| compound | space group | method | elastic constant (C66) [GPa] |
|---|---|---|---|
| SrPr2Sc2O7 | Cmc2_1 | ML-r²SCAN+rVV10 | 75.5 |
| Sn2VPtN | P4/mmm | ML-r2SCAN meta-GGA | 57.8 |
| Cu2SeS | Cmm2 | ML-r2SCAN meta-GGA | 14.7 |
| Sr2AlMoO6 | P2_1/c | ML-r²SCAN+U | 93.4 |
| Ti3NiSi3 | C2/m | ML-r2SCAN meta-GGA | 106.8 |
| La2Zr4Sn5Au3O3 | Pca2_1 | ML-r2SCAN meta-GGA | 53.5 |
| BaNiF5 | P2_12_12_1 | ML-r²SCAN+U and HSE06 | 29.9 |
| Pt14H16CoN6O4S2 | P-1 | ML-r²SCAN+rVV10 | 39.5 |
| Zr6PtRhC8 | C2/m | ML-r2SCAN meta-GGA | 147.4 |
| Sc3IrC4 | Immm | ML-r2SCAN meta-GGA | 140.3 |
| V3PdAg | I4mm | ML-r2SCAN meta-GGA | 71.3 |
| CaY2F8 | Cm | ML-r2SCAN meta-GGA | 37.2 |
| PdCu | Pmma | ML-r2SCAN meta-GGA | 46.9 |
| LaRuPd6 | P4/mmm | ML-r2SCAN meta-GGA | 60.2 |
| Cs2PaF7 | P2_1/m | ML-r2SCAN meta-GGA | 12.5 |
| Al2Sn4O11 | P-1 | ML-r²SCAN+rVV10 | 83.4 |
| InPSe2S2 | C2 | ML-r²SCAN+rVV10 and r²SCAN | 14.4 |
| Mg5Zr5As6P4Se30 | P2_12_12_1 | ML-r2SCAN meta-GGA | 17.5 |
| ScV2Zn3 | P4/mmm | ML-r2SCAN meta-GGA | 88.6 |
| Y6Ti3MnCo4Hg | Immm | ML-r2SCAN meta-GGA | 39.4 |
| PtCu2Au | P4/mmm | ML-r2SCAN meta-GGA | 72.1 |
| MnTe4RhO | I4/mmm | ML-r2SCAN meta-GGA | 28.3 |
| Ca5Al3Cu3Pt3 | Pmm2 | ML-r2SCAN meta-GGA | 32.3 |
| Ca5LiZn4 | Pmmm | ML-r2SCAN meta-GGA | 28.4 |